{"compound": "ordered MgTe₀.₇₅Se₀.₂₅ (110) surface", "space_group": "Pm3̄m, no. 221", "system": "from the bulk band edges", "method": "ML-r2SCAN+rVV10", "ionization potential [eV]": 5.06}
{"compound": "Li₄P₂S₆", "space_group": "P3̄m1, no. 164", "system": "boron replacing sulfur (BS), at the allowed chemical potentials that minimize its formation energy", "method": "ML-r2SCAN with HSE06 band edges", "remark": "further charges may be stable", "energy of defect formation with the Fermi level at the gap centre [eV]": 3.33}